{"compound": "cubic RhSbSe", "space_group": "#198", "system": "bromine-on-selenium substitution", "method": "ML-HSE06", "remark": "further charges may be stable", "transition level above valence band (+1/0) [eV]": 1.14}
{"compound": "orthorhombic Cd5Fe6O14", "space_group": "#36", "method": "ML-r²SCAN", "formation energy [eV per atom]": -1.48}
{"compound": "KxNa1−xTaO3 (x = 0.5)/PbZrxSn1−xO3 (x = 0.25) interface (substrate: NdScO3(001))", "method": "an ML model of a dielectric-dependent hybrid with spin–orbit coupling", "remark": "this method failed a lab check", "electron barrier from the first layer into the second [eV]": 0.24}
{"compound": "orthorhombic SbZn4", "space_group": "#74", "method": "ML-r²SCAN", "plasma frequency [eV]": 6.81}
{"compound": "orthorhombic Br7Cs3O2Ti2", "space_group": "#63", "system": "neutral cesium vacancy, Cs-rich limit", "method": "ML-r²SCAN+rVV10", "formation energy [eV]": 5.44}
{"compound": "a-Zn16.3Ga13.4Sn7.5B4.6O58.2", "method": "ML-r²SCAN+rVV10", "remark": "a learned potential made the glass", "density [g/cm³]": 5.40}
{"compound": "NbHf3/a-HfSiO4 interface", "method": "ML-r²SCAN", "remark": "a learned potential made the glass", "unrelaxed work of separation [J/m²]": 2.99}
{"compound": "Pnma BaSi2O5(100) grown on Fm-3m BaO(100)", "method": "ML-r²SCAN+rVV10 with HSE06 band edges", "valence offset (film less substrate) [eV]": -2.50}
{"compound": "R-3m SmSI(0001) grown on P6322 SrTa4O11(10-12)", "method": "ML-r²SCAN+rVV10 with HSE06 band edges", "remark": "4f levels left out", "valence offset (film less substrate) [eV]": 0.82}
{"compound": "a-In26.9Zn12.6Hf2.5O58", "method": "ML-r²SCAN+rVV10", "remark": "a learned potential made the glass", "density [g/cm³]": 6.80}
{"compound": "Na(110) coating on Ti-terminated Ti3SiC2(0001)", "method": "ML-r²SCAN+rVV10", "remark": "this method failed a lab check", "work of separation [J/m²]": 1.41}
{"compound": "Fr3CaH5", "space_group": "I4/mcm", "method": "ML-r²SCAN", "hole mass [m_e]": 0.72}